Rough figures, taken from calculations and perturbed at random

Compound; Symmetry; Case; Functional; Remark; Result
4H-SiC; -; single Sc atom replacing Si and B substituting for C side by side; approximate HSE06; B_C–Sc_Si can rearrange into a lower defect; transition level above valence band (0/-1) 1.4 eV
polar orthorhombic HfO2; -; first-neighbour pair formed by a single Zr atom replacing Hf and a single Sc atom replacing Hf; approximate HSE06; -; binding energy with the Fermi level at the conduction band's bottom -0.18 eV
wurtzite ZnO; P63mc; Ag at a Zn site paired with Sn at a Zn site; approximate HSE06; -; binding energy (Fermi level at mid-gap) 0.56 eV
HfSiO4; I41/amd; F on O's site next to P on Si's site; approximate HSE06; -; binding energy of the neutral pair 4.03 eV
zinc-blende ZnS; -; +1 state of vacancy-assisted Cl on S sites (with V_S); approximate r2SCAN; -; migration barrier (in all three dimensions) 2.78 eV
bixbyite In2O3; Ia-3; Ga_In-Ti_In pair; approximate HSE06; -; binding energy associated with Ga_In(+1) + Ti_In(+1) → Ga_In–Ti_In(+2) 0.45 eV
beta-Si3N4; P63/m; substitutional C on the N site next to O at an interstitial site; approximate HSE06; -; thermodynamic +1/0 level above the valence band 1.54 eV
α-Al2O3; -; Ge on Al's site next to interstitial H; approximate HSE06; -; binding energy of the neutral pair 1.99 eV
Hf0.5Zr0.5O2 in hafnia's polar orthorhombic form, with Hf and Zr in alternate (001) planes; -; complex of aluminum at a hafnium site and interstitial hydrogen; approximate HSE06; -; transition level above valence band (0/-2) 4.16 eV
wurtzite AlN; -; Y occupying one Al site and Ga at a site normally held by Al on neighbouring sites; approximate HSE06; -; binding energy (positive if they attract) (Ga_Al(0) + Y_Al(+1) → Ga_Al–Y_Al(+1)) -0.27 eV
α-quartz SiO2; -; Al on Si's site next to C on O's site; approximate HSE06; "Al_Si–C_O(-1) is lower with its parts further apart; Al_Si–C_O(-3) has rearranged away from the named sites; Al_Si–C_O(-3) may not be converged"; E_C − ε(-1/-3) 1.34 eV
GeO2; P42/mnm; lanthanum migration by the interstitial mechanism, rutile, charge +3; approximate r2SCAN; "r2SCAN's barrier changed by -0.31 eV from the smaller supercell to the larger, so it may not be converged in the cell's size; In r2SCAN a form with the displaced host atom further from the guest, or the host further rearranged, lies up to 0.1 eV below the lowest compact form"; diffusion barrier (in all three dimensions) 2.01 eV
cubic Sc2O3; Ia-3; substitutional nitrogen on the oxygen sublattice next to a vacancy on the oxygen site; approximate HSE06; -; ε(0/-1) referenced to the valence band edge 4.66 eV
monoclinic ZrO2; P21/c; fluorine in place of one oxygen atom paired with substitutional nitrogen on the oxygen sublattice; approximate HSE06; F_O–N_O(+6) may not be converged; defect-pair binding energy for F_O(+1) + N_O(+5) → F_O–N_O(+6) -0.52 eV
hexagonal La2O3; -; 1NN complex of a vacancy left by a missing O atom with the V_O defect; approximate HSE06; -; 0/-1 level relative to the VBM 4.51 eV
wurtzite GaN; P63mc; Be on Ga's site next to interstitial Be; approximate HSE06; -; binding energy for all-neutral constituents 4.57 eV